To the reader: each result here is what a machine-learned model estimates the named functional would give, not a calculation or measurement. Some random noise has been added.

The ML-estimated HSE06 prediction for the binding energy of the P_As substitutional defect paired with P at a site normally held by As at nearest-neighbour distance in InGaAs2 (remark: all defects neutral) is 0.3 eV.
Q: What is the ML-estimated r2SCAN work of separation after relaxation for In(101) in contact with V-ended aluminium diboride-type VB2(0001) across an interface containing 10.1 C atoms per square nanometre (remark: not checked against measurements)? A: 1.6 J/m2.
ML-estimated HSE06 puts the neutral binding energy (referenced to the two isolated neutral defects, positive if pairing is favoured) for a pair of adjacent defects in Si (Fd-3m) comprising one O atom in place of a host Si atom and one Au atom in an interstitial position at 2.28 eV.
This section concerns Ag(001) bonded to Mo2C(111) (ζ-Fe2N structure) with an amount of S equivalent to 0.64 ML in between (remark: not checked against measurements), whose work of separation after relaxation in ML-estimated r2SCAN is 0.8 J/m².
For a system consisting of a single Fe interstitial paired with Ni occupying one Y site at nearest-neighbour distance in Y2O3 (remark: all defects neutral), the ML-estimated HSE06 defect-defect binding energy is 2.45 eV.
The value we adopt for the ML-estimated r2SCAN+rVV10 work of separation after relaxation of Bi(0001)/calcium hexaboride-type LaB6(111) with N at a dose of 3.4e14 cm^-2 between film and substrate (remark: this method has passed no lab check, and failed one on pairs that react) is 0.4 J/m2.
Within the ML-estimated HSE06 approximation, the pair dissociation energy (energy needed to split the neutral pair into isolated neutral defects) for rutile TiO2 with a single vanadium interstitial sitting right next to substitutional Cl on the O site takes the value -0.7 eV.
Within ML-estimated r2SCAN, the interfacial segregation energy (energy at the preferred interface site, taking the semiconductor interior as zero) for interstitial B at the buried interface of Zn-covered Si(110) (remark: an idealized interface) comes to -3.3 eV.
The predicted pair binding energy (energy of the isolated neutral defects minus that of the neutral pair) for the nearest-neighbour configuration of a single Sb atom replacing Ge and Br at a site normally held by Ge in SiGe, ordered as zinc blende (the real alloy is random), using ML-estimated HSE06, is 0.78 eV.
This section concerns substitutional Ba on the Ti site paired with Bi on the O sublattice at nearest-neighbour distance in SrTiO3, whose complex binding energy (sum of the two neutral formation energies minus that of the neutral pair) in ML-estimated HSE06 is 2.7 eV.
As for Ag(111) bonded to rhombohedral MoB2-type MoB2(01-12) with a sheet density of 5.8e14 F atoms per cm² in between (remark: not checked against measurements), the film-substrate work of separation (including relaxation, with the impurity remaining on the surface where it is more stable) with ML-estimated r2SCAN comes out at 0.3 J/m².
What does ML-estimated r2SCAN+rVV10 give for the relaxed separation work of an overlayer of Ir(111) on tetragonal zirconia-type HfO2(101) with 0.14 ML of Mn at the buried interface (remark: this method failed a lab check: a work of adhesion's change between two substrates)? about 1.5 J/m².
The ML-estimated HSE06 functional places the pair binding strength (energy by which the neutral pair lies below its separate neutral constituents) for Ru on the Si sublattice in the first coordination shell of Mn at a site normally held by Ge in SiGe (F-43m) at 1.55 eV.
The entry for Pd(001) on SrMoO3(110) (cubic perovskite structure) with Al at 0.83 monolayer coverage where the two meet (remark: not checked against measurements) records the ML-estimated r2SCAN relaxed adhesion energy (work per area to split the interface, minimized over which surface keeps the impurity) as 2.4 J/m².
The relaxed separation work (lower of the values for leaving the impurity on the film or on the substrate) that ML-estimated r2SCAN+rVV10 assigns to the Sb(0001)/TaN-ended Ta2N(-12-11) (ε-Fe2N structure) junction incorporating F impurities at 6.9e14 cm⁻² (remark: this method has passed no lab check, and failed one on pairs that react) is 0.28 J/m².
For the Pd(111)/Y2SiO5(001) (X2 oxyorthosilicate structure) interface with 1.2e15 atoms/cm² of S (remark: not checked against measurements), the relaxed work of separation at the ML-estimated r2SCAN level of theory is 0.6 J/m².
